Ag2ZnIn2S5 (space group Cm), bromine replacing sulfur, at the allowed chemical potentials that minimize its formation energy by ML-r2SCAN with HSE06 band edges (remark: further charges may be stable) -> ΔHf (EF = E_VBM + Eg/2) 0.5 eV
In2AlSb3 (space group I-4m2), dysprosium replacing indium, at the allowed chemical potentials that minimize its formation energy by ML-r2SCAN+rVV10 with HSE06 band edges (remark: further charges may be stable) -> ΔHf (EF = E_VBM + Eg/2) 1.9 eV
Hg2CdTe3 (space group Cc), oxygen at an interstitial site by an ML model of the study of a defect (r2SCAN+rVV10, against HSE06's band edges) (remark: further charges may be stable) -> ΔHf of the defect at EF = E_VBM + Eg/2 in its most favorable growth limit 1.7 eV
MgCd3S4 (space group P-43m), tin replacing magnesium, at the allowed chemical potentials that minimize its formation energy by ML-r2SCAN+rVV10 with HSE06 band edges (remark: further charges may be stable) -> ΔHf (EF = E_VBM + Eg/2) 0.4 eV
Bi4Si3O12 (space group I-43d), cobalt at an interstitial site by an ML model of the study of a defect (r2SCAN, against HSE06's band edges) (remark: further charges may be stable) -> ΔHf of the defect at EF = E_VBM + Eg/2 in its most favorable growth limit 2.2 eV
ScAlGe3O9 (space group P-1), antisite scandium on the oxygen sublattice, at the allowed chemical potentials that minimize its formation energy by ML-r2SCAN+rVV10 with HSE06 band edges (remark: further charges may be stable) -> ΔHf (EF = E_VBM + Eg/2) 4.4 eV
Be6Si4CO12 (space group I-43m), oxygen self-interstitial, at the allowed chemical potentials that minimize its formation energy by ML-r2SCAN with HSE06 band edges (remark: further charges may be stable) -> ΔHf (EF = E_VBM + Eg/2) 4.7 eV
CuBiSe2 (space group R-3m), bismuth self-interstitial, at the allowed chemical potentials that minimize its formation energy by ML-r2SCAN with HSE06 band edges (remark: further charges may be stable) -> ΔHf (EF = E_VBM + Eg/2) 1.3 eV
wurtzstannite Cu2ZnSiSe4, nickel replacing copper by an ML model of the study of a defect (r2SCAN, against HSE06's band edges) (remark: further charges may be stable) -> ΔHf of the defect at EF = E_VBM + Eg/2 in its most favorable growth limit 0.8 eV
Cd9Al22Si9As40 (space group P2), In on Si's site by an ML model of the study of a defect (r2SCAN, against HSE06's band edges) (remark: further charges may be stable) -> ΔHf of the defect at EF = E_VBM + Eg/2 in its most favorable growth limit -0.1 eV
BeAl3HgBS8 (space group P-1), rhodium at an interstitial site by an ML model of the study of a defect (r2SCAN, against HSE06's band edges) (remark: further charges may be stable) -> ΔHf of the defect at EF = E_VBM + Eg/2 in its most favorable growth limit 2.6 eV
ZnTiO3 (space group R-3), cerium replacing zinc, at the allowed chemical potentials that minimize its formation energy by ML-r2SCAN with HSE06 band edges (remark: further charges may be stable) -> ΔHf (EF = E_VBM + Eg/2) -0.4 eV